Surrogate-model predictions

Q: What does ML-r2SCAN+rVV10 give for F-43m TiPtSn (100) covered by I4_1/amd Mo2N (101) (remark: this method failed a lab check: work of separation)?
A: The work of separation is 3.83 J/m^2.

Q: What does ML-r2SCAN+rVV10 give for P31c Ge3N4 (10-10) covered by P4_2/mnm GeO2 (110)?
A: The work of separation is 1.16 J/m^2.

Task: estimate the ML-r2SCAN+rVV10 result for Fm-3m ErAs (100) covered by Pm-3m Ti3AlN (110).
Answer: work of separation 2.52 J/m^2

Task: estimate the ML-r2SCAN+rVV10 result for Fm-3m BaSe(100) on Fm-3m Cs2PbCl6(100).
Answer: work of separation 0.17 J/m^2

Q: What does ML-r2SCAN+rVV10 give for I41md TaAs(101) on Fm-3m PtSn2(111)?
A: The work of separation is 1.44 J/m^2.

Q: What does ML-r2SCAN+rVV10 give for P-31c Ti6O(0001) on Pnma GdAlO3(110) (remark: this method failed a lab check: work of separation)?
A: The work of separation is 3 J/m^2.

Task: estimate the ML-r2SCAN+rVV10 result for P4_2/mnm RuO2 (110) covered by Fm-3m PrH2 (111).
Answer: work of separation 3.61 J/m^2

Task: estimate the ML-r2SCAN+rVV10 result for Fm-3m Cu (110) covered by P4_132 Ta3Al2C (110).
Answer: work of separation 3.97 J/m^2

Task: estimate the ML-r2SCAN+rVV10 result for R-3c MgCO3 (10-14) covered by R-3m HgIn (01-12) (remark: this method failed a lab check: work of separation).
Answer: work of separation 0.38 J/m^2

Task: estimate the ML-r2SCAN+rVV10 result for P6_3/mmc Sm (0001) covered by P6_3/mmc Hf2S (0001).
Answer: work of separation 3.16 J/m^2

Task: estimate the ML-r2SCAN+rVV10 result for Pnma Ni3B (001) covered by P-31c Ti3O (10-10).
Answer: work of separation 4.87 J/m^2

Q: What does ML-r2SCAN+rVV10 give for the Ca (111)/TaN (11−20) (ε-TaN type) interface (remark: this method has passed no lab check, and failed one on pairs that react)?
A: The work of separation is 2.22 J/m^2.

Q: What does ML-r2SCAN+rVV10 give for Pm-3m CoAl (100) covered by P-3m1 PtTe2 (0001)?
A: The work of separation is 2.62 J/m^2.

Task: estimate the ML-r2SCAN+rVV10 result for Im-3m Mo (111) covered by Pm-3m HfRu (100).
Answer: work of separation 5.11 J/m^2

Task: estimate the ML-r2SCAN+rVV10 result for P2_1/m Nb2Se3 (10-1) covered by I4/mmm Gd2BiO2 (101).
Answer: work of separation 0.88 J/m^2

Task: estimate the ML-r2SCAN+rVV10 result for Fm-3m ZrB12 (110) covered by Fm-3m NiSi2 (110).
Answer: work of separation 3.2 J/m^2

Task: estimate the ML-r2SCAN+rVV10 result for Zn(0001) on Si-ended W5Si3(110) (W5Si3 structure) (remark: this method has passed no lab check, and failed one on pairs that react).
Answer: work of separation 1.78 J/m^2

Q: What does ML-r2SCAN+rVV10 give for Cmcm Al2TiO5 (010) covered by I4/mcm W5Si3 (101) (remark: this method failed a lab check: work of separation)?
A: The work of separation is 1.45 J/m^2.

Q: What does ML-r2SCAN+rVV10 give for F-43m TiPtGe (100) covered by P6_3/mmc MgMoN2 (10-12)?
A: The work of separation is 2.57 J/m^2.

Task: estimate the ML-r2SCAN+rVV10 result for the Pb (001)/fluorite-structured SrF2 (111) interface (remark: this method failed a lab check: a work of adhesion's change between two substrates).
Answer: work of separation 0.26 J/m^2

Task: estimate the ML-r2SCAN+rVV10 result for the Pt3Sn (111)/CrB-structured YSi (010) interface (remark: this method has passed no lab check, and failed one on pairs that react).
Answer: work of separation 2.93 J/m^2

Task: estimate the ML-r2SCAN+rVV10 result for Im-3m W (111) covered by I4/mmm Pt2Si (101).
Answer: work of separation 3.94 J/m^2

Q: What does ML-r2SCAN+rVV10 give for P6_3/mmc Mo2GaC (0001) covered by Fm-3m La (110)?
A: The work of separation is 3.34 J/m^2.

Task: estimate the ML-r2SCAN+rVV10 result for I4/mmm TaNi2 (110) covered by P6_3/mmc Co (0001).
Answer: work of separation 4.59 J/m^2

Q: What does ML-r2SCAN+rVV10 give for Pm-3m TbHg (100) covered by P2_1/c MoO2 (100)?
A: The work of separation is 3.65 J/m^2.

Q: What does ML-r2SCAN+rVV10 give for Fm-3m Rb2O (110) covered by I-43d Cu15Si4 (110) (remark: this method failed a lab check: work of separation)?
A: The work of separation is 1.48 J/m^2.

Task: estimate the ML-r2SCAN+rVV10 result for Cmcm ScGe2 (010) covered by Fddd TiSi2 (111).
Answer: work of separation 2.26 J/m^2

Task: estimate the ML-r2SCAN+rVV10 result for P6/mmm Li3N (11-20) covered by Cmcm BaPdS2 (110).
Answer: work of separation 1.2 J/m^2

Task: estimate the ML-r2SCAN+rVV10 result for F-43m ScAuSn(110) on P6222 CrSi2(10-10).
Answer: work of separation 3.19 J/m^2

Task: estimate the ML-r2SCAN+rVV10 result for Fddd Ag2SO4 (001) covered by Pm-3m ThRh3 (111) (remark: this method failed a lab check: work of separation).
Answer: work of separation 2.17 J/m^2

Task: estimate the ML-r2SCAN+rVV10 result for Pm-3m Ti3AlC(110) on Fm-3m Pd(111).
Answer: work of separation 5.38 J/m^2

Q: What does ML-r2SCAN+rVV10 give for P3_121 BeF2 (10-11) covered by P6_3/mcm Ti5Si3 (10-10) (remark: this method failed a lab check: work of separation)?
A: The work of separation is 1.32 J/m^2.